Zn(101̄0)/ZrNCl monolayer junction
functional: ML-r2SCAN+rVV10 with HSE06 band edges
remark: this method failed a lab check
Schottky barrier Φn: 0.21 eV

amorphous SiO2/HfO2 with an oxide layer of 75% Ta and 25% Sc
functional: ML-DFT-r2SCAN
remark: a learned potential made the glass; this method failed a lab check; the HfO2 is largely crystalline
Vt shift: -0.119 V